Estimated by a model fitted to DFT

| compound | space group | case | method | remark | result |
|---|---|---|---|---|---|
| α-quartz SiO2 | - | nearest-neighbour configuration of an interstitial C atom and a single K interstitial | ML-HSE06 | - | energy gain upon C_i(-2) + K_i(+1) → C_i–K_i(-1) 3.6 eV |
| m-HfO2 | - | extra O atom between lattice sites and Al at a site normally held by Hf on neighbouring sites | estimated HSE06 | shallow levels aren't counted | -1/-3 level below the conduction band minimum 2.91 eV |
| fluorite CaF2 | - | P occupying one F site next to a vacancy on the F sublattice | estimated HSE06 | - | binding energy (positive if they attract) (between neutral defects) 4.14 eV |
| ZrO2 | P21/c | S interstitial with charge 0, monoclinic | ML-estimated r2SCAN | - | energy barrier for diffusion (excluding formation) 1.75 eV |
| rutile GeO2 | P42/mnm | complex of a Sr_Ge substitution and a Co atom at an interstitial site | ML-estimated HSE06 | shallow levels aren't counted | transition level for 0/-1 relative to the VBM 3.23 eV |
| 2H-WSe2 | - | nearest-neighbour pair of substitutional P on the Se site and the Li interstitial | estimated HSE06 | - | fixed-charge binding energy for P_Se(-1) + Li_i(+1) → P_Se–Li_i(0) 0.57 eV |
| anatase TiO2 | - | interstitial Fe atom, q = +2 | surrogate r2SCAN | - | long-range migration barrier 0.79 eV |
| zinc-blende GaSb | F-43m | single W atom replacing Ga directly beside the As_Ga substitutional defect | estimated HSE06 | - | binding energy for all-neutral constituents 0.25 eV |
| crystalline InGaZnO4, with Ga and Zn ordered in rows | - | nearest-neighbor pair of Y at an In site and Ti replacing an In atom | surrogate HSE06 | - | binding energy when E_F lies at the valence band's top 0.09 eV |
| bixbyite Y2O3 | - | C_O-F_O pair | ML-estimated HSE06 | - | binding energy (positive if they attract) (between neutral defects) 2.33 eV |
| CuAu-I ordered InGaAs2 | P-4m2 | complex of Mn substituting for Ga and a vacant In site, an ordered alloy | ML-predicted HSE06 | shallow levels aren't counted | transition level above valence band (+1/0) 0.14 eV |
| YF3 | Pnma | La atom at an interstitial site carrying total charge +3, orthorhombic | ML-predicted r2SCAN | - | migration barrier 1.96 eV |